Neural-network predictions for known or invented materials (not calculations).

a-Ta₂₉.₈O₆₁.₈N₈.₄
functional: ML-r2SCAN meta-GGA
remark: a learned potential made the glass
energy of formation (E_form): -2.54 eV/atom

amorphous gallium-silicon-selenium (9 at.% Ga, 19 at.% Si and 72 at.% Se)
functional: ML-r²SCAN+D3
remark: a learned potential made the glass
energy of formation (E_form): -0.31 eV/atom

amorphous germanium-antimony-tellurium-sulfur (21 at.% Ge, 27 at.% Sb, 43 at.% Te and 9 at.% S)
functional: ML-r²SCAN+D3
remark: a learned potential made the glass
energy of formation (E_form): 0.00 eV/atom

amorphous antimony-sulfur (51 at.% Sb and 49 at.% S)
functional: ML-r²SCAN+D3
remark: a learned potential made the glass
energy of formation (E_form): -0.16 eV/atom

amorphous Si57La22Y17Ti4 oxynitride with 31% N
functional: ML-r2SCAN meta-GGA
remark: a learned potential made the glass
energy of formation (E_form): -2.66 eV/atom

amorphous germanium-silicon-antimony-selenium (14 at.% Ge, 4 at.% Si, 19 at.% Sb and 63 at.% Se)
functional: ML-r²SCAN+D3
remark: a learned potential made the glass
energy of formation (E_form): -0.22 eV/atom

a-Si₁₉.₂Ta₁₂.₅La₂O₅₃.₇N₁₂.₆
functional: ML-r2SCAN meta-GGA
remark: a learned potential made the glass
energy of formation (E_form): -2.56 eV/atom

a-Si₁₉.₄Y₁₄.₃Mg₂.₉O₆₃.₃
functional: ML-r2SCAN meta-GGA
remark: a learned potential made the glass
energy of formation (E_form): -3.28 eV/atom

a-Al₂₀.₉Si₁₈.₅O₄₄.₈N₁₅.₇
functional: ML-r2SCAN meta-GGA
remark: a learned potential made the glass
energy of formation (E_form): -2.47 eV/atom

amorphous Ge16Ga21S63
functional: ML-r²SCAN+D3
remark: a learned potential made the glass
energy of formation (E_form): -0.49 eV/atom

amorphous germanium-arsenic-tellurium-selenium (9 at.% Ge, 7 at.% As, 64 at.% Te and 20 at.% Se)
functional: ML-r²SCAN+D3
remark: a learned potential made the glass
energy of formation (E_form): 0.06 eV/atom

amorphous arsenic-sulfur (43 at.% As and 57 at.% S)
functional: ML-r²SCAN+D3
remark: a learned potential made the glass
energy of formation (E_form): -0.05 eV/atom

amorphous gallium-germanium-selenium (17 at.% Ga, 36 at.% Ge and 47 at.% Se)
functional: ML-r²SCAN+D3
remark: a learned potential made the glass
energy of formation (E_form): -0.23 eV/atom

amorphous arsenic-antimony-tellurium-selenium (8 at.% As, 6 at.% Sb, 81 at.% Te and 5 at.% Se)
functional: ML-r²SCAN+D3
remark: a learned potential made the glass
energy of formation (E_form): 0.09 eV/atom

amorphous silicon-tellurium-sulfur (14 at.% Si, 31 at.% Te and 55 at.% S)
functional: ML-r²SCAN+D3
remark: a learned potential made the glass
energy of formation (E_form): -0.27 eV/atom

amorphous gallium-silicon-arsenic-sulfur (14 at.% Ga, 26 at.% Si, 23 at.% As and 37 at.% S)
functional: ML-r²SCAN+D3
remark: a learned potential made the glass
energy of formation (E_form): -0.34 eV/atom

a-Ga₂₉.₁Ta₅.₇La₃O₆₂.₃
functional: ML-r2SCAN meta-GGA
remark: a learned potential made the glass
energy of formation (E_form): -2.50 eV/atom

a-Si₂₁.₉Al₈.₅Ti₃.₂Mg₁.₈O₆₄.₇
functional: ML-r2SCAN meta-GGA
remark: a learned potential made the glass
energy of formation (E_form): -2.98 eV/atom

amorphous La46Y28Si26 oxynitride with 20% N
functional: ML-r2SCAN meta-GGA
remark: a learned potential made the glass
energy of formation (E_form): -3.07 eV/atom

amorphous Si69Ti31 oxide
functional: ML-r2SCAN meta-GGA
remark: a learned potential made the glass
energy of formation (E_form): -2.94 eV/atom

amorphous silicon-arsenic (14 at.% Si and 86 at.% As)
functional: ML-r²SCAN+D3
remark: a learned potential made the glass
energy of formation (E_form): -0.05 eV/atom

a-Al₂₇.₆Mg₇.₄La₄.₅Si₁.₆O₅₈.₈
functional: ML-r2SCAN meta-GGA
remark: a learned potential made the glass
energy of formation (E_form): -3.16 eV/atom

amorphous As19Ga3S71Te7
functional: ML-r²SCAN+D3
remark: a learned potential made the glass
energy of formation (E_form): -0.01 eV/atom

amorphous As22Si25S53
functional: ML-r²SCAN+D3
remark: a learned potential made the glass
energy of formation (E_form): -0.40 eV/atom

amorphous gallium-germanium-arsenic-selenium-sulfur (9 at.% Ga, 18 at.% Ge, 22 at.% As, 14 at.% Se and 37 at.% S)
functional: ML-r²SCAN+D3
remark: a learned potential made the glass
energy of formation (E_form): -0.23 eV/atom

a-Ge₁₀.₉Y₁₀.₅Al₇Ta₆.₇O₆₄.₉
functional: ML-r2SCAN meta-GGA
remark: a learned potential made the glass
energy of formation (E_form): -2.96 eV/atom

a-Sr₁₄.₉Si₁₃Ta₇.₈Y₁.₅O₆₂.₈
functional: ML-r2SCAN meta-GGA
remark: a learned potential made the glass
energy of formation (E_form): -3.17 eV/atom

amorphous As84La16 oxide
functional: ML-r2SCAN meta-GGA
remark: a learned potential made the glass
energy of formation (E_form): -2.08 eV/atom

a-Ge₂₁.₆Mg₁₇.₆O₆₀.₈
functional: ML-r2SCAN meta-GGA
remark: a learned potential made the glass
energy of formation (E_form): -2.42 eV/atom

a-Y₁₉.₈Si₁₅.₆Al₂.₇O₅₅.₇N₆.₂
functional: ML-r2SCAN meta-GGA
remark: a learned potential made the glass
energy of formation (E_form): -3.22 eV/atom

amorphous Si88Y12 oxide
functional: ML-r2SCAN meta-GGA
remark: a learned potential made the glass
energy of formation (E_form): -3.01 eV/atom

a-Ge₂₃.₇Sr₈.₄Mg₆.₁O₆₁.₈
functional: ML-r2SCAN meta-GGA
remark: a learned potential made the glass
energy of formation (E_form): -2.45 eV/atom